Formula	Functional	Remark	Unrelaxed work of separation [J/m²]
largely disordered AlIr on amorphous HfSiO4 with 7 O/nm² between them	ML-DFT-r2SCAN	a learned potential made the glass	2.6
largely disordered AuZr electrode on a-Al2O3	ML-DFT-r2SCAN	a learned potential made the glass	3.2
crystalline Cr3Nb electrode on a-HfSiO4, interfacial oxygen 2 nm⁻²	ML-DFT-r2SCAN	a learned potential made the glass	2.0
crystalline Ru electrode on a-HfSiO4, interfacial oxygen 2 nm⁻²	ML-DFT-r2SCAN	a learned potential made the glass	0.9
Rh3Al electrode on a-Al2O3	ML-DFT-r2SCAN	a learned potential made the glass	1.7
Tc3Co on amorphous HfO2	ML-DFT-r2SCAN	a learned potential made the glass	2.5
CoNb electrode on a-HfO2, interfacial oxygen 2 nm⁻²	ML-DFT-r2SCAN	a learned potential made the glass	3.3
InRh electrode on a-Al2O3	ML-DFT-r2SCAN	a learned potential made the glass	0.7
LuRh electrode on a-Al2O3	ML-DFT-r2SCAN	a learned potential made the glass	2.8
Ca3Sn electrode on a-Al2O3	ML-DFT-r2SCAN	a learned potential made the glass	2.6
crystalline Mo3WC4 electrode on a-Al2O3	ML-DFT-r2SCAN	a learned potential made the glass	0.9
Sb3Y electrode on a-HfO2	ML-DFT-r2SCAN	a learned potential made the glass	1.5
crystalline OsW on amorphous ZrO2 with 2 O/nm² between them	ML-DFT-r2SCAN	a learned potential made the glass	3.0
crystalline Ta3Mn on amorphous ZrO2	ML-DFT-r2SCAN	a learned potential made the glass	3.7
ZnZr electrode on a-SiO2	ML-DFT-r2SCAN	a learned potential made the glass	1.3
crystalline CuZn electrode on a-Al2O3	ML-DFT-r2SCAN	a learned potential made the glass	0.8
GaLa on amorphous Al2O3	ML-DFT-r2SCAN	a learned potential made the glass	2.5
crystalline Mo3Sc electrode on a-Al2O3	ML-DFT-r2SCAN	a learned potential made the glass	3.5
Pd3Pt on amorphous Al2O3	ML-DFT-r2SCAN	a learned potential made the glass	1.1
Fe3Ca electrode on a-ZrO2, interfacial oxygen 4.5 nm⁻²	ML-DFT-r2SCAN	a learned potential made the glass	3.1
crystalline RuScN2 electrode on a-Al2O3	ML-DFT-r2SCAN	a learned potential made the glass	1.7
crystalline Ru electrode on a-HfSiO4, interfacial oxygen 7 nm⁻²	ML-DFT-r2SCAN	a learned potential made the glass	0.7
crystalline Nb3W electrode on a-HfSiO4, interfacial oxygen 2 nm⁻²	ML-DFT-r2SCAN	a learned potential made the glass	2.0
largely disordered AlPd electrode on a-ZrO2, interfacial oxygen 7 nm⁻²	ML-DFT-r2SCAN	a learned potential made the glass	4.2
crystalline MoTaC2 electrode on a-Al2O3	ML-DFT-r2SCAN	a learned potential made the glass	1.2
largely disordered Zn3W electrode on a-ZrO2	ML-DFT-r2SCAN	a learned potential made the glass	1.7
crystalline Ta3Cd electrode on a-ZrO2, interfacial oxygen 7 nm⁻²	ML-DFT-r2SCAN	a learned potential made the glass	2.8
Mg3Ir on amorphous ZrO2	ML-DFT-r2SCAN	a learned potential made the glass	2.1
Hf3Si electrode on a-Al2O3, interfacial oxygen 7 nm⁻²	ML-DFT-r2SCAN	a learned potential made the glass	2.6
largely disordered V3Al electrode on a-HfO2, interfacial oxygen 7 nm⁻²	ML-DFT-r2SCAN	a learned potential made the glass	2.7
NiV on amorphous Al2O3 with 7 O/nm² between them	ML-DFT-r2SCAN	a learned potential made the glass	2.1
AgV electrode on a-ZrO2	ML-DFT-r2SCAN	a learned potential made the glass	1.1